Ti₄C₃S (R3̄m); ML-r²SCAN; electronic density of states at the Fermi level N(EF) 0.237 per eV per atom
Zr₁₂TiSb₃ (P4/mmm); ML-r²SCAN; electronic density of states at the Fermi level N(EF) 0.94 per eV per atom
CoIr₆Ga₅ (Immm); ML-r²SCAN; electronic density of states at the Fermi level N(EF) 0.191 per eV per atom
Mg6Sn2ON (Fm-3m); ML-r²SCAN; electronic density of states at the Fermi level N(EF) 0.402 per eV per atom
Ba₂₁As₄Ir₃Pt₈Au₃ (C2/m); ML-r²SCAN; electronic density of states at the Fermi level N(EF) 0.374 per eV per atom
La3ErNi6 (Cmcm); ML-r²SCAN; electronic density of states at the Fermi level N(EF) 0.74 per eV per atom
WNi2Pt2 (C2/m); ML-r²SCAN; electronic density of states at the Fermi level N(EF) 0.80 per eV per atom
YSe₃ (Cmcm); ML-r2SCAN+rVV10; electronic density of states at the Fermi level N(EF) 0.165 per eV per atom
La₁₂GaIn₃ (P4/mmm); ML-r²SCAN; electronic density of states at the Fermi level N(EF) 1.29 per eV per atom
Pd8Zn (I4/mmm); ML-r²SCAN; electronic density of states at the Fermi level N(EF) 1.31 per eV per atom
Co₁₂CuRu₅Pt₂Rh₁₀ (P6̄m2); ML-r²SCAN; electronic density of states at the Fermi level N(EF) 0.83 per eV per atom
BaYIr₂Sb₄ (Amm2); ML-r²SCAN; electronic density of states at the Fermi level N(EF) 0.379 per eV per atom
Hf2Co2Au (P4/mbm); ML-r²SCAN; electronic density of states at the Fermi level N(EF) 0.608 per eV per atom
Mn2Pd6Au (Fmmm); ML-r²SCAN; electronic density of states at the Fermi level N(EF) 0.498 per eV per atom
La₅Pt₂Ag₂ (Cmce); ML-r²SCAN; electronic density of states at the Fermi level N(EF) 0.97 per eV per atom
CoBi (Pmma); ML-r2SCAN+rVV10; electronic density of states at the Fermi level N(EF) 0.655 per eV per atom
Nd4Pt15In (P4/mmm); ML-r²SCAN; electronic density of states at the Fermi level N(EF) 0.670 per eV per atom
Sr9Sn3Pt16Rh8 (R3m); ML-r²SCAN; electronic density of states at the Fermi level N(EF) 0.569 per eV per atom
SrPrMnGe3 (Fmmm); ML-r²SCAN; electronic density of states at the Fermi level N(EF) 0.396 per eV per atom
Hf₄OCl (P2₁/c); ML-r²SCAN; electronic density of states at the Fermi level N(EF) 0.420 per eV per atom
Mn2CaGa (I4/mmm); ML-r²SCAN; electronic density of states at the Fermi level N(EF) 0.537 per eV per atom
Li₅Sc₁₄Zn₇As₇N (Cmmm); ML-r²SCAN; electronic density of states at the Fermi level N(EF) 0.406 per eV per atom
SrHf3C2N2 (R-3m); ML-r²SCAN; electronic density of states at the Fermi level N(EF) 0.079 per eV per atom
Y₂PdIn₃Ga₄ (P4̄m2); ML-r²SCAN; electronic density of states at the Fermi level N(EF) 0.283 per eV per atom
Zn₅Ga₂ (Ibam); ML-r²SCAN; electronic density of states at the Fermi level N(EF) 0.279 per eV per atom
Sr₉La₁₂Y₃Sn₆Pt₄Au₂ (P3m1); ML-r²SCAN; electronic density of states at the Fermi level N(EF) 0.594 per eV per atom
Mg₃Ga₂ (Pnma); ML-r²SCAN; electronic density of states at the Fermi level N(EF) 0.337 per eV per atom
Ir₄Pd₃Pt (Pmma); ML-r²SCAN; electronic density of states at the Fermi level N(EF) 1.32 per eV per atom
La₃Hf₄N₃ (R3); ML-r²SCAN; electronic density of states at the Fermi level N(EF) 0.607 per eV per atom
La₅Sn₄Ir₁₅Au₁₆ (P4/mmm); ML-r²SCAN; electronic density of states at the Fermi level N(EF) 0.481 per eV per atom
HfMnAlGa (Cm); ML-r²SCAN; electronic density of states at the Fermi level N(EF) 0.406 per eV per atom
Cu₆ZnBi (P2/m); ML-r²SCAN; electronic density of states at the Fermi level N(EF) 0.297 per eV per atom